# Predictions of a model fitted to DFT for possibly hypothetical materials

ML-r2SCAN+U predicts that Ce3US8 (R-3m) has a formation energy of -1.92 eV/atom.
ML-r2SCAN+rVV10 predicts that amorphous Ga-Zn-P-O (cation ratio Ga:Zn:P = 43:42:15) (remark: a learned potential made the glass) has a Young's modulus of 87 GPa.
ML-r²SCAN gives a single sulfur impurity atom in fcc Pt a heat of solution from its element of 1.76 eV.
ML-HSE predicts that AlBe2F8Rb (R-3m) has an electronic permittivity of 1.86.
ML-r²SCAN predicts that YSc3Fe12O24 (Pbcn) has a shear modulus of 73 GPa.
ML-r²SCAN gives the (001) surface of Ni8Pt2C7 (P4/mmm) a surface energy of 1.24 J/m2.
ML-r2SCAN+rVV10 gives CdO3Pd (R-3) a formation energy of -0.86 eV/atom.
ML-r2SCAN+rVV10 predicts that the cubic LaSe(100)/cubic LiAlGe(110) interface (remark: this method failed a lab check) has a work of separation of 1.14 J/m².
ML-DD-RSH-CAM gives a V_{O} center in MgO3Te (C2/m) (remark: further charges may be stable) a transition level above valence band (+1/0) of 2.96 eV.
ML-r²SCAN predicts that the (110) surface of ScVRu2 (Fm-3m) has a work function of 4.19 eV.
ML-r²SCAN predicts that MnNi3O7Ti(101) (I4mm) has a surface energy of 1.35 J/m2.
ML-r²SCAN gives ClF7Rb2Ti (P21) a shear modulus of 6.9 GPa.
ML-r2SCAN+rVV10 gives Sr3La3PdTe8 (R-3m) a plasma frequency of 1.25 eV.
ML-r2SCAN+rVV10 predicts that amorphous B90Ti10 oxide (remark: a learned potential made the glass) has a density of 2.08 g/cm³.
ML-r2SCAN and r2SCAN+rVV10 predicts that Bi2O4Sr (R-3m) has a static dielectric constant of 10.4.
ML-r2SCAN+rVV10 predicts that Mo(110) on TiO2-ended BaTiO3(001) (cubic perovskite structure) (remark: this method failed a lab check) has a work of separation of 2.52 J/m².